Rough figures, taken from calculations and perturbed at random

{"compound": "diamond cubic Si", "space_group": "Fd-3m", "system": "Ga_Si-Si_i complex", "method": "approximate HSE06", "remark": "Ga_Si–Si_i(+1) has rearranged away from the named sites", "neutral binding energy [eV]": 1.66}
{"compound": "wurtzite GaN", "system": "F atom occupying a N site paired with O replacing a N atom", "method": "approximate HSE06", "binding energy associated with F_N(0) + O_N(+1) → F_N–O_N(+1) [eV]": 0.19}